Estimates from a network trained on simulations for real and hypothetical materials (not calculations)

When the Hf-Ir-In compound HfIr6In4 in P-6m2 is calculated with ML-r²SCAN, the average sound speed v_avg is 2.18 km s⁻¹.

We ran ML-r²SCAN + SOC on the sodium silver tantalum sulfide NaAg2TaS4 in Ama2 and found that its magnitude of the valence-band spin splitting is 0.00 meV.

We ran ML-r²SCAN on the Co-Pd compound Co7Pd in Fmm2 and found that its modulus of the electron spin polarization P(EF) is 67.8 %.

We ran ML-HSE on LiLaSbH in P4/nmm and found that its optical birefringence is 0.108.